Estimates, from a fitted model

For each compound: ML-estimated forbidden gap [electron volts]; ML-estimated Hill shear modulus [gigapascals]
InSbS 1.3 16.0
Sr0.99Cd0.01O 5.6 58
Re3Se4F 1.4 20.8
Cs2CuSe4Ti 1.6 10.2
Cs2Pd0.85Cu0.15Cl6 1.6 5.8
Cu1.89Li0.11SnS3 1.1 25.0
Cd0.4Sr2.6O4 3.6 46.3
Mg2S2SiTe2 2.5 19.1
FeP4Sn4 0.52 43.0
CsBi0.12In2.88S5 2.5 15.8
Ag0.2Tl0.8HS 2.0 6.9
InP0.89Sb0.11 1.1 31.8
Cs0.8K1.2PdBr6 1.5 5.9
Lu0.7Nd0.3VO4 3.6 50
CuScBa0.4Ti0.6Te4 0.06 22.5
Rb0.08K1.92ZnSe2 (Ibam, no. 72) 3.3 10.9
Ga3Na7O8 4.0 29.9
Ca1.99Ba0.01SiO4 6.8 56
In2NiSe4 1.0 17.0
KAs2.95Si2Hg0.05 1.4 16.4
Ag3.56Ba6Sn3.44S16 2.2 21.9
C2 Bi7O5Cl11 3.1 17.4
As4K2O12Pb 3.8 24.7
AlCa2InP6Si2 1.9 36.8
Sb0.8MoP3.2 0.28 81
Ag2Bi2Cl8Ga2Se3 2.1 10.1
ErEuRbTe3 (Cmcm, no. 63) 1.7 15.0
Ge3H3InO6 3.6 16.7
CsY(TeO3)2 3.6 19.0
Br11CaY3 5.1 8.6
GaAs0.03P0.97 2.2 54
Ni0.3667Mn0.0153Fe2.608O4 1.9 67